Surrogate-model predictions

[surrogate HSE06] 4H-SiC, complex of a vanadium atom occupying a C lattice site and a Si-on-C antisite: association energy (positive = bound) for Fermi energy at mid-gap = 0.21 eV
[ML-predicted HSE06] m-HfO2, Be on Hf's site next to Nb on Hf's site: binding energy (positive if they attract) (Be_Hf(+1) + Nb_Hf(+1) → Be_Hf–Nb_Hf(+2)) = 0.17 eV